These calculated values have been blurred a little, so none is exact

When the S_O-Cu_i complex in baddeleyite-type hafnia is calculated with approximate HSE06 hybrid DFT (remark: a level of S_O–Cu_i may be missing), the transition level above valence band (+4/+2) is 1.54 eV.